Rough figures, taken from calculations and perturbed at random

Task: estimate the approximate HSE06 result for a complex of Al at a Hf site and Ta in place of one Hf atom in ferroelectric orthorhombic HfO2.
Answer: transition level below conduction band (0/-1) 0.91 eV

Task: estimate the approximate HSE06 result for the Ga_Zr-Mg_Zr complex in monoclinic ZrO2 (remark: the host may rearrange around Ga_Zr–Mg_Zr(-1)).
Answer: thermodynamic -1/-3 level above the valence band 1.88 eV

Task: estimate the approximate HSE06 result for Cd on Ga's site next to Si on Ga's site in wurtzite GaN [P63mc].
Answer: charge-conserving binding energy for Cd_Ga(0) + Si_Ga(+1) → Cd_Ga–Si_Ga(+1) -0.07 eV

Q: What does approximate HSE06 give for Hf at a site normally held by Al with Si substituting for Al as its nearest neighbour in θ-Al2O3 [C2/m]?
A: The binding energy (positive if they attract) (Hf_Al(-1) + Si_Al(-1) → Hf_Al–Si_Al(-2)) is 1.58 eV.

Task: estimate the approximate HSE06 result for one Hf atom in place of a host Ga atom directly beside S occupying one O site in monoclinic Ga2O3.
Answer: E(+3/+1) − E_VBM 0.84 eV

Q: What does approximate HSE06 give for the nearest-neighbour configuration of one Si atom in place of a host C atom and substitutional Al on the Si site in 4H-SiC?
A: The fixed-charge binding energy for Al_Si(0) + Si_C(+1) → Al_Si–Si_C(+1) is 1.21 eV.

Task: estimate the approximate HSE06 result for Se at a Si site beside substitutional Au on the Si sublattice in diamond cubic Si [Fd-3m].
Answer: binding energy (attraction positive) for Au_Si(-1) + Se_Si(+1) → Au_Si–Se_Si(0) 2.39 eV

Task: estimate the approximate HSE06 result for a nearest-neighbor pair of a C_i interstitial and O in place of one C atom in C [Fd-3m].
Answer: pair binding energy for a Fermi level at the valence band's top 6.21 eV